Learned estimates of DFT results (not simulated directly).

Calculations on Si0.8Ge0.2O1.71N0.19 on top of GaN with ML-r²SCAN with hybrid band edges (remark: a learned potential made the glass; this method failed a lab check) yield an electron injection barrier of 2.94 eV. With ML-r²SCAN with hybrid band edges, we obtain for TiO2 on top of InAlAs2 (remark: a learned potential made the glass; this method failed a lab check) an electron injection barrier of 0.36 eV. With ML-r²SCAN with hybrid band edges, we obtain for B0.8Ba0.2O1.02N0.25 on top of 4H-SiC (remark: a learned potential made the glass; this method failed a lab check) an electron injection barrier of 2.19 eV. With ML-r²SCAN with hybrid band edges, we obtain for Nd0.8Ti0.2O1.6 on top of 4H-SiC (remark: a learned potential made the glass; this method failed a lab check; 4f levels left out) an electron injection barrier of 0.08 eV.